A fitted model's guesses for known or invented materials (not calculations):

Within ML-r2SCAN, Sc₇CBr₁₂ (R3, no. 146) is found to have a Drude plasma frequency of 0.84 eV.

Within ML-r2SCAN with hybrid band edges, an amorphous Hf₀.₉Ga₀.₁S₁.₉₅/4H-SiC gate stack (remark: a learned potential made the glass; this method failed a lab check) is found to have a ΔEc (Hf₀.₉Ga₀.₁S₁.₉₅ minus 4H-SiC) of 0.32 eV.

Within ML-r2SCAN+rVV10, InSe monolayer/TiTe₂ is found to have an unrelaxed work of separation W_sep of 0.25 J/m2.

Within ML-r2SCAN, AlSiNSeF₂ (P1̄, no. 2) is found to have an ε_inf of 3.30.

gallium-germanium-arsenic-sulfur glass (17 at.% Ga, 11 at.% Ge, 5 at.% As and 67 at.% S) was studied in ML-r2SCAN+D3 (remark: a learned potential made the glass), where its estimated electronic gap not counting tail states equals 2.01 eV.

Within ML-r2SCAN with HSE06 band edges, Sb on Ge's site in GeSiS4 (I-4) (remark: further charges may be stable) is found to have a (+/0) level relative to the valence band maximum of 1.87 eV.

a LaPb₃ (100) [Pm3̄m] contact to InAs (110) [F4̄3m] was studied in ML-r2SCAN+rVV10 with HSE06 band edges (remark: this method failed a lab check), where its barrier height ΦBn equals -0.40 eV.

Within ML-r2SCAN, a (100) slab of scandium vanadium carbide (Sc₂V₃C₄) (I4/m, no. 87) is found to have a surface energy of 2.28 J/m2.

Within ML-r2SCAN and r2SCAN+rVV10, rubidium bromide (RbBr) (Pm3̄m, no. 221) is found to have a static dielectric constant κ of 6.55.

MgSc5Ga5RuAu (P-1) was studied in ML-HSE06, where its estimated VBM–CBM gap equals 0.00 eV.

Within ML-DD-RSH-CAM, the Na vacancy in sodium indium iridium sulfide (Na₂InIrS₄) (P2/m, no. 10) (remark: further charges may be stable) is found to have a (0/−) level relative to the valence band maximum of 0.20 eV.

Within ML-HSE06, Cu₂PbGeSe₄ (P3₁21, no. 152) is found to have a formation enthalpy of -0.40 eV atom⁻¹.

Within ML-r2SCAN, In4BeBr5 (C2/m) is found to have a bulk modulus B0 of 12.4 GPa.

PtAl₂ on a GaP (100) substrate was studied in ML-r2SCAN, where its interfacial energy γ equals 1.06 J/m2.

Within ML-r2SCAN+U, copper zinc fluoride (Cu₃ZnF₈) (Cm, no. 8) is found to have a conduction-band effective mass of 20.2 m0.

Within ML-RPBE, a (112) slab of molybdenum boride (MoB) (I4₁/amd, no. 141) is found to have a RPBE adsorption energy of OH of -0.32 eV.

iron manganese titanium carbide (Fe₂MnTiC) (P4/mmm, no. 123) was studied in ML-HSE06, where its estimated VBM–CBM gap equals 0.00 eV.

In0.0625Ga0.9375As/In0.0625Ga0.9375Sb on GaAs(001) was studied in ML-HSE06 with spin–orbit coupling (remark: this method failed a lab check), where its CBO (In₀.₀₆₂₅Ga₀.₉₃₇₅Sb relative to In₀.₀₆₂₅Ga₀.₉₃₇₅As) equals 0.22 eV.

Within ML-r2SCAN+rVV10, PtS₂ monolayer/Ti₃C₂Cl₂ is found to have an unrelaxed work of separation W_sep of 0.23 J/m2.

Within ML-r2SCAN, VCo3 on amorphous Al2O3 with 2 O/nm² between them (remark: a learned potential made the glass) is found to have an unrelaxed work of separation of 2.21 J/m2.

Rb₄GeSiO₆ (Cm, no. 8) was studied in ML-r2SCAN, where its hole eff. mass equals 11.2 m0.

Within ML-r2SCAN+rVV10, SrAg₅ (101̄0) [P6/mmm] on an AlP (110) [F4̄3m] substrate (remark: this method failed a lab check) is found to have a W_sep of 1.27 J/m2.

Within ML-r2SCAN, Ce₃Sb₂AsClO₁₂F₂ (P2₁, no. 4) is found to have a hole eff. mass of 4.2 m0.

Within ML-r2SCAN+rVV10, R3m Ga3PO7(11-20) on P2/c ScNbO4(110) (remark: this method failed a lab check) is found to have a W_sep of 1.90 J/m2.